formula  space group  case  functional  result
Rb2WO4  C2/m  (11-1) surface  ML-DFT (r2SCAN)  adsorption energy of CO by r2SCAN -0.34 eV
Rh2CuGa  C2/m  (10-1) slab  ML-RPBE  adsorption energy of CO by RPBE -1.83 eV
TiTbZn2  Fm-3m  (110) slab  ML-RPBE  adsorption energy of H by RPBE -0.78 eV
CdBeSe2  I-42d  (102) slab  an ML model of the study of adsorption in HSE06+D4 (starting from r2SCAN's structures)  adsorption energy of H by HSE06+D4 1.64 eV